Estimated by a model fitted to DFT

{"formula": "4H-SiC", "case": "interstitial Cu next to interstitial Fe", "xc": "ML-predicted HSE06", "stabilization energy of the pair in Cu_i(+1) + Fe_i(+1) → Cu_i–Fe_i(+2) [eV]": -0.08}
{"formula": "silicon", "case": "boron replacing a silicon atom paired with interstitial chlorine", "xc": "ML-predicted HSE06", "Fermi-level-dependent binding energy at the valence band's top [eV]": 0.77}
{"formula": "wurtzite GaN", "sg": "P63mc", "case": "nearest-neighbour configuration of a vacant N site and an interstitial Na atom", "xc": "ML-predicted HSE06", "E_B (neutral) [eV]": 1.23}
{"formula": "alpha-quartz SiO2", "case": "nearest-neighbor pair of Zr replacing a Si atom and a Sc atom occupying a Si site", "xc": "ML-HSE06", "binding energy at E_F = the conduction band's bottom [eV]": -0.46}